{"formula": "orthorhombic LaYAg₆Se₆", "sg": "No. 44", "xc": "ML-r²SCAN+rVV10", "average linear thermal expansivity at room temperature [10⁻⁶/K]": 12.1}